Surrogate-model predictions

At the ML-predicted HSE06 level, Sc on C's site next to Si on C's site in C (Fd-3m) shows a pairing energy for Sc_C′ + Si_C^{×} → (Sc_C–Si_C)′ (positive = bound) of -2.26 eV.
According to estimated HSE06, a complex of a silver-on-zirconium substitution and a silicon-on-zirconium substitution in ordered Hf0.5Zr0.5O2 (#7) (alloy in an ordered configuration) has a pairing energy for neutral pair from neutral constituents (positive = bound) of 1.14 eV.
According to ML-predicted HSE06, a complex of a boron-on-hafnium substitution and a silicon-on-hafnium substitution in baddeleyite-type HfO2 has a pairing energy for B_Hf′ + Si_Hf^{×} → (B_Hf–Si_Hf)′ (positive = bound) of 0.91 eV.
According to ML-estimated HSE06, As on O's site next to Mg on Ti's site in tetragonal SrTiO3 (I4/mcm) has a pairing energy for As_O′ + Mg_Ti′′ → (As_O–Mg_Ti)′′′ (positive = bound) of -0.14 eV.
According to surrogate HSE06, a complex of a niobium-on-gallium substitution and a silicon-on-gallium substitution in beta-Ga2O3 has a pairing energy for Nb_Ga^{×} + Si_Ga^{•} → (Nb_Ga–Si_Ga)^{•} (positive = bound) of 0.01 eV.
According to surrogate HSE06, a complex of an iron-on-zirconium substitution and the zirconium vacancy in m-ZrO2 has a pairing energy for neutral pair from neutral constituents (positive = bound) of 0.51 eV.
According to ML-predicted HSE06, a complex of a hafnium-on-silicon substitution and a phosphorus-on-silicon substitution in beta-Si3N4 has a pairing energy for Hf_Si^{×} + P_Si^{•} → (Hf_Si–P_Si)^{•} (positive = bound) of 0.27 eV.
At the surrogate HSE06 level, a complex of interstitial copper and interstitial fluorine in bixbyite In2O3 (#206) shows a pairing energy for Fermi energy at the conduction band edge (positive = bound) of 0.74 eV.
At the ML-HSE06 level, a complex of a niobium-on-gallium substitution and interstitial sodium in cubic GaP shows a pairing energy for Fermi energy at the valence band edge (positive = bound) of -0.61 eV.
At the surrogate HSE06 level, N on O's site next to Si on Zn's site in InGaZnO4 (P2/m) (an ordered alloy) shows a pairing energy for N_O′ + Si_Zn^{••} → (N_O–Si_Zn)^{•} (positive = bound) of 1.3 eV.
According to ML-predicted HSE06, a complex of an indium-on-boron substitution and a tungsten-on-boron substitution in zinc-blende BN has a pairing energy for neutral pair from neutral constituents (positive = bound) of 0.4 eV.
At the ML-predicted HSE06 level, As on Hf's site next to interstitial H in HfSiO4 (I41/amd) shows a pairing energy for neutral pair from neutral constituents (positive = bound) of 4.31 eV.
At the ML-predicted HSE06 level, a complex of interstitial hydrogen and interstitial hydrogen in rutile GeO2 (#136) shows a pairing energy for H_i^{•} + H_i^{•} + 2 e⁻ → (H_i–H_i)^{×} (positive = bound) of 0.23 eV.
At the estimated HSE06 level, a complex of a substitutional magnesium atom and interstitial manganese in diamond cubic Si (#227) shows a pairing energy for Mg_Si′′ + Mn_i^{•} → (Mg_Si–Mn_i)′ (positive = bound) of 1.53 eV.
According to estimated HSE06, a complex of a substitutional platinum atom and interstitial lithium in Ge-I has a pairing energy for neutral pair from neutral constituents (positive = bound) of 0.86 eV.
At the surrogate HSE06 level, Na on Al's site next to interstitial O in θ-Al2O3 (C2/m) shows a pairing energy for Na_Al′ + O_i^{×} → (Na_Al–O_i)′ (positive = bound) of 1.57 eV.
At the surrogate HSE06 level, a complex of a barium-on-tin substitution and interstitial manganese in alpha-SnO (#129) shows a pairing energy for Ba_Sn^{×} + Mn_i^{•} → (Ba_Sn–Mn_i)^{•} (positive = bound) of 0.12 eV.
At the surrogate HSE06 level, a complex of a carbon-on-lanthanum substitution and interstitial fluorine in rhombohedral LaAlO3 shows a pairing energy for C_La^{••} + F_i^{×} → (C_La–F_i)^{••} (positive = bound) of 1.33 eV.
According to ML-predicted HSE06, C on Si's site next to interstitial vanadium (V, which isn't a vacancy) in zinc-blende SiGe (F-43m) (an ordered alloy) has a pairing energy for neutral pair from neutral constituents (positive = bound) of 0.45 eV.
According to estimated HSE06, a complex of an indium-on-zinc substitution and a strontium-on-zinc substitution in zincite (ZnO) has a pairing energy for In_Zn^{•} + Sr_Zn^{×} → (In_Zn–Sr_Zn)^{•} (positive = bound) of -0.03 eV.
According to estimated HSE06, Li on Ga's site next to a vacancy of Ga in wurtzite GaN (P63mc) has a pairing energy for neutral pair from neutral constituents (positive = bound) of 1.85 eV.
According to ML-estimated HSE06, a complex of a tin-on-silicon substitution and the carbon vacancy in 4H-SiC (#186) has a pairing energy for Sn_Si^{×} + V_C′ → (Sn_Si–V_C)′ (positive = bound) of 1.79 eV.
According to ML-predicted HSE06, a complex of an aluminum-on-silicon substitution and an iron-on-silicon substitution in quartz (SiO2) (#154) has a pairing energy for neutral pair from neutral constituents (positive = bound) of 1 eV.
At the estimated HSE06 level, a complex of a chlorine-on-arsenic substitution and interstitial hydrogen in cubic BAs shows a pairing energy for neutral pair from neutral constituents (positive = bound) of 2.02 eV.